ML estimates for known or invented materials (not calculations)

| formula | method | remark | electron barrier from the first layer into the second [eV] |
|---|---|---|---|
| In0.3125Ga0.6875As0.75Sb0.25/GaSb interface on InP(001) | ML-HSE06 + spin-orbit coupling | this method failed a lab check | 0.7 |
| Zn0.75Cd0.25O/Ga0.4375Al0.5625N interface on ZnO(10−10) | ML-HSE06 + spin-orbit coupling | this method failed a lab check | 1.4 |
| Ga0.0625In0.9375As/Ga0.875Al0.125As interface on Si0.25Ge0.75(001) | ML-HSE06 + spin-orbit coupling | this method failed a lab check | 0.7 |
| Al0.6875In0.3125As/GaSb interface on InP0.8125Sb0.1875(001) | ML-HSE06 + spin-orbit coupling | this method failed a lab check | 0.2 |